* V6Mo13N20 (P-3), (21-31) surface: ML-r2SCAN specific surface energy 2.3 J/m²
* Ga(010) on HfSiO4(100) (zircon structure): ML-r2SCAN+rVV10 with HSE06 band edges electron injection barrier 2.5 eV
* Ta3B4 on ZnO(0001): ML-r2SCAN with HSE06 band edges (remark: this method failed a lab check) electron injection barrier -0.6 eV
* amorphous Hf-Te-Se-Sn (36 at.% Te, 12 at.% Se and 11 at.% Sn, balance Hf): ML-r2SCAN+rVV10 (remark: a learned potential made the glass) gravimetric density 8.9 g/cm^3
* Ta1 Zn1 Zr1 (Amm2, No. 38), (100) slab: ML-BEEF-vdW, on RPBE's structures S adsorption energy (BEEF-vdW) -3.1 eV
* amorphous Hf34.5Si3.4O34.8N27.3: ML-r2SCAN+rVV10 (remark: a learned potential made the glass) energy of formation from the elements -2.7 eV atom⁻¹
* bcc vanadium metal, Mg in dilute solid solution: ML-r2SCAN impurity solution energy relative to its pure element 1.4 eV
* AlGaAs2(001) covered by Mo3Os: ML-r2SCAN interfacial energy 1.4 J/m²
* cubic C(110) with a Cu3Au-type VIr3(100) overlayer, lattice match 2: ML-r2SCAN+rVV10 (remark: this method failed a lab check) separation work 5.8 J/m²
* junction between In0.5Al0.0625Ga0.4375As and Zn0.75Mg0.25S0.3125Te0.6875, coherently strained to (110)-oriented InP: ML-HSE06 with spin–orbit coupling (remark: this method failed a lab check) valence band step from the second layer to the first layer 0.4 eV
* Np1 O5 Sr1 Y1 (C2/c, No. 15), T/K = 300: ML-r2SCAN κ_L (isotopically pure) 3.0 W/m-K
* amorphous Te-Se-Ge (25 at.% Se and 23 at.% Ge, balance Te): ML-r2SCAN with HSE06's shift (remark: a learned potential made the glass; this method failed a lab check) predicted band gap energy by the Tauc method 0.8 eV
* dicesium plutonium hexachloride (C2/m, No. 12): ML-r2SCAN+U E_f -2.3 eV atom⁻¹
* Mo3 N8 Nb4 Si4 Ti5 (Pmn2_1, No. 31): ML-r2SCAN shear modulus G 157 GPa
* Al1 Ga2 Zr1 (I-4m2, No. 119), (116) slab: ML-r2SCAN specific surface energy 1.5 J/m²
* antiperovskite Sr3BiN: ML-r2SCAN+rVV10 CBM effective mass 0.23 m0